Machine-learning estimates, not calculations

At the ML-predicted HSE06 level, the Ge-on-Cu substitution as a nearest neighbour of S at a site normally held by O in cuprite Cu2O shows a binding energy for Ge_Cu(-1) + S_O(0) → Ge_Cu–S_O(-1) of 0.07 eV. At the ML-estimated HSE06 level, Sn at a site normally held by Ti in the first coordination shell of the C_i defect in antiferrodistortive SrTiO3 shows a binding energy (positive if they attract) (Sn_Ti(0) + C_i(-1) → Sn_Ti–C_i(-1)) of -0.01 eV. According to surrogate HSE06, the V_O-N_i complex in monoclinic HfO2 has a binding energy (positive if they attract) (between neutral defects) of 3.41 eV. According to estimated HSE06, Zr on Si's site next to interstitial Be in β-Si3N4 (remark: shallow levels aren't counted) has a +2/0 transition level relative to the CBM (downward) of 2.8 eV. According to ML-predicted HSE06 hybrid DFT, the complex formed by iron in an interstitial position and vanadium in an interstitial position in silicon-I has a pairing energy (Fermi level in the middle of the gap, isolated defects minus complex) of 0.49 eV. According to ML-predicted HSE06, Cu_i with charge +2 in Al2O3 in C2/m (θ-phase) has a migration energy of 0.32 eV. At the estimated r2SCAN level, Pd on the C site paired with a C vacancy in rock-salt TaC shows a migration enthalpy of 5.59 eV. According to surrogate HSE06, vacancy-assisted I on Si sites (with V_Si) in the +3 charge state in 3C-SiC has a rate-limiting migration barrier of 6.39 eV. At the surrogate HSE06 level, an interstitial Li atom and Li at an interstitial site side by side in α-quartz SiO2 shows a binding energy (positive if they attract) (between neutral defects) of 3.75 eV. According to ML-predicted HSE06, a N_i interstitial beside O on the Be site in wurtzite BeO (remark: shallow levels aren't counted) has a location of ε(-1/-3) above the valence band edge of 6.69 eV. According to ML-predicted HSE06, substitutional Cu on the Ga site and one Na atom in place of a host Ga atom side by side in ZB GaAs has a binding energy of the -2 complex of 0.21 eV. According to surrogate HSE06, the B_Si-O_Si complex in zinc-blende SiGe in F-43m (an ordered alloy) has a binding energy (attraction positive) for B_Si(-1) + O_Si(+2) → B_Si–O_Si(+1) of 0.62 eV. According to ML-HSE06, the O vacancy next to an extra, interstitial Fe atom in hexagonal La2O3 has a E_B (neutral) of 0.55 eV. At the estimated r2SCAN level, the Ga interstitial, q = +1 in ZnS (zinc-blende) shows an activation energy for migration of 0.94 eV. At the estimated r2SCAN level, F(As) diffusing via V(As) in the +3 charge state in AlAs (zinc-blende) shows a rate-limiting migration barrier of 2.3 eV. According to ML-HSE06, a cobalt atom at an interstitial site beside a chlorine interstitial in zinc-blende CdTe (remark: shallow levels aren't counted) has a transition level below conduction band (+2/+1) of 1.37 eV. At the ML-r2SCAN level, diffusing As interstitials carrying total charge +3 in ZrO2 (tetragonal) shows a hopping barrier for long-range diffusion of 1.91 eV. At the estimated HSE06 level, Ca at a site normally held by Ge as a nearest neighbour of Na occupying one Ge site in quartz-type GeO2 shows a binding energy of the complex formed via Ca_Ge(-2) + Na_Ge(-2) → Ca_Ge–Na_Ge(-4) of -1.12 eV. According to ML-estimated r2SCAN, mobile interstitial Fe in charge state 0 in zinc-blende ZnSe has a rate-limiting migration barrier of 0.52 eV. At the surrogate HSE06 level, the nearest-neighbour pair of substitutional F on the O site and the Na_Sc substitutional defect in bixbyite Sc2O3 shows a binding energy evaluated at mid-gap of 1 eV. At the ML-estimated HSE06 level, Cu on Hf's site next to Fe on Si's site in HfSiO4 in I41/amd shows an energy released by the reaction Cu_Hf(-3) + Fe_Si(-1) → Cu_Hf–Fe_Si(-4) of -0.51 eV. At the estimated HSE06 level, interstitial Cr beside a missing N atom in wurtzite AlN in P63mc shows a binding energy of the +1 complex of 2.14 eV. According to ML-estimated HSE06, a F atom at an interstitial site beside substitutional C on the O sublattice in rutile TiO2 has a binding energy (positive if they attract) (C_O(+2) + F_i(-1) → C_O–F_i(+1)) of 0.84 eV. At the ML-predicted HSE06 level, P on the In sublattice adjacent to a single Ga atom replacing P in ZB InP shows a binding energy of the neutral pair of 2.5 eV.